- LaYRh4Ge4 in P4/mmm: ML-r2SCAN R at λ = 650 nm 50.2 %
- BaAu9Zn3 in C2/m: ML-r2SCAN R at λ = 650 nm 74.5 %